# Properties predicted by machine learning for real and hypothetical materials

Compound  Symmetry  System  Theory  Remark  Result
ZnTe2O5  P21/c  interstitial Te, in the growth that favours it most  ML-r²SCAN with HSE06 band edges  further charges may be stable  formation energy with the Fermi level at midgap 3.33 eV
monoclinic AgGeSiP3  No. 8  hydrogen interstitial defect  an ML model of the study of a defect (r²SCAN, against HSE06's band edges)  further charges may be stable  ΔHf of the defect at EF = E_VBM + Eg/2 in its most favorable growth limit 1.49 eV
rhombohedral ordered ZnSe0.8S0.2  No. 160  substitutional nickel impurity at the zinc site, in the growth that favours it most  ML-r²SCAN with HSE06 band edges  further charges may be stable  formation energy with the Fermi level at midgap 0.41 eV
tetragonal ordered Mg0.5Zn0.5Te  No. 115  vacant magnesium site, in the growth that favours it most  ML-r²SCAN+rVV10 with HSE06 band edges  further charges may be stable  formation energy with the Fermi level at midgap 1.02 eV
trigonal Li3HoP2  No. 164  substitutional nitrogen impurity at the phosphorus site, in the growth that favours it most  ML-r²SCAN with HSE06 band edges  further charges may be stable  formation energy with the Fermi level at midgap 1.18 eV
monoclinic Zr2OS3  No. 12  substitutional phosphorus impurity at the sulfur site, in the growth that favours it most  ML-r²SCAN+rVV10 with HSE06 band edges  further charges may be stable  formation energy with the Fermi level at midgap 1.80 eV
monoclinic Ba2CaAl2As4  No. 12  substitutional lanthanum impurity at the calcium site, in the growth that favours it most  ML-r²SCAN+rVV10 with HSE06 band edges  further charges may be stable  formation energy with the Fermi level at midgap -0.03 eV
tetragonal ordered Hg0.25Cd0.75Te  No. 121  carbon interstitial defect, in the growth that favours it most  ML-r²SCAN+rVV10 with HSE06 band edges  further charges may be stable  formation energy with the Fermi level at midgap 4.98 eV